# Machine-learning estimates for real and hypothetical materials (not first-principles results)

| crystal | symmetry | method | remark | estimated E$_g$ [eV] |
|---|---|---|---|---|
| orthorhombic InMg$_2$LiSeS$_3$ | Pmn2$_1$ | ML-HSE06 | - | 3.47 |
| cubic Mo$_3$Mg$_4$O$_{12}$ | P$\bar{4}$3m | ML-HSE06 | - | 1.75 |
| monoclinic Bi$_2$O$_5$P | C2/c | ML-HSE06 | - | 2.32 |
| monoclinic Sr$_2$PIrS$_2$O$_4$ | C2/c | ML-HSE06 | - | 2.74 |
| C15H16Cl2N2Pd | P-1 | ML-HSE06 | - | 3.61 |
| C8H5Cl2NO | P21/c | ML-HSE06 | - | 3.87 |
| monoclinic SrK$_2$CsCl$_5$ | C2 | ML-HSE06 | - | 6.34 |
| monoclinic Pt$_2$Ru$_2$Cu$_3$LuY$_3$ | P2/m | ML-HSE06 | - | 0.00 |
| CaMn4Cd3S8 | R3m | ML-HSE06 | - | 2.71 |
| triclinic C$_{18}$H$_{18}$BNO | P$\bar{1}$ | ML-GW (G0W0 from r2SCAN) | - | 4.64 |
| Na2AsTe3 | P21/c | ML-HSE06 | - | 1.25 |
| monoclinic ZrNiBaPoO$_6$ | C2/c | ML-HSE06 | - | 3.69 |
| MgRh2SnO6 | R3 | ML-HSE06 | - | 3.01 |
| monoclinic Bi$_3$Mg$_2$Ca$_2$ | C2/m | ML-HSE06 | - | 0.42 |
| PbSnSe2 | R-3m | ML-HSE06 | - | 0.24 |
| monoclinic CaO$_2$F$_3$ | P2/m | ML-HSE06 | - | 2.28 |
| Cs3Dy2ErS6 | P21 | ML-HSE06 | 4f levels left out | 3.06 |
| orthorhombic Zr$_2$CsBr$_9$ | Pba2 | ML-HSE06 | - | 3.77 |
| monoclinic VTiLu$_6$Nd$_2$Te$_3$O$_{12}$ | C2/c | ML-HSE06 | 4f levels left out | 1.62 |
| monoclinic MnTlNa$_2$O$_4$ | P2/m | ML-HSE06 | - | 2.05 |
| tetragonal ZnTmAsO | P4/nmm | ML-GW (G0W0 from r2SCAN) | 4f levels left out | 2.07 |
| orthorhombic C$_8$H$_6$Cl$_2$Se | P2$_1$2$_1$2$_1$ | ML-HSE06 | - | 3.94 |
| orthorhombic HfBiRbO$_4$ | Pnma | ML-GW (G0W0 from r2SCAN) | - | 4.87 |
| cubic SrBrCl | F$\bar{4}$3m | ML-HSE06 | - | 6.06 |
| orthorhombic PaFr$_3$Se$_4$ | Cmmm | ML-G0W0 with spin-orbit coupling | - | 2.45 |
| rhombohedral SnSc$_2$Hf$_2$Li$_2$SrS$_{11}$ | R3m | ML-HSE06+D3 | - | 1.55 |
| monoclinic TiZnAs$_2$O$_8$ | P2$_1$/m | ML-HSE06 | - | 4.50 |
| monoclinic NiZn$_3$Ti$_2$O$_8$ | C2/c | ML-HSE06 | - | 3.67 |
| triclinic P$_{18}$H$_{20}$Li$_2$O$_{12}$ | P$\bar{1}$ | ML-HSE06 | - | 3.91 |
| tetragonal CdFrCs$_2$H$_5$ | I4/mcm | ML-HSE06 | - | 3.46 |
| AlSb31N32 | Imm2 | ML-HSE06+D3 | - | 1.15 |
| tetragonal TaLi$_2$Na$_4$RbO$_6$ | I4mm | ML-HSE06 | - | 4.75 |